Estimated by a model fitted to DFT

- hafnium zirconate (Pc), titanium–lithium defect pair ($\mathrm{Ti_{Hf}}$–$\mathrm{Li_{i}}$), ordered alloy structure: ML-estimated HSE06 hybrid DFT E$_b$ for Fermi level at the host's own trapped hole's level (positive = bound) 0.21 eV
- alpha-quartz silicon(IV) oxide (P3$_2$21), tin–vacancy defect pair ($\mathrm{Sn_{Si}}$–$\mathrm{V_{Si}}$): estimated HSE06 hybrid DFT E$_b$ for neutral defects (positive = bound) 1.53 eV
- wurtzite AlN (P63mc), Fe on Al's site next to Li on Al's site: ML-predicted HSE06 hybrid DFT E$_b$ for $\mathrm{Fe_{Al}}^{×}$ + $\mathrm{Li_{Al}}$′′ -> ($\mathrm{Fe_{Al}}$-$\mathrm{Li_{Al}}$)′′ (positive = bound) 0.23 eV
- gallium monoarsenide, phosphorus–tellurium defect pair ($\mathrm{P_{As}}$–$\mathrm{Te_{As}}$): estimated HSE06 hybrid DFT E$_b$ for neutral defects (positive = bound) 0.01 eV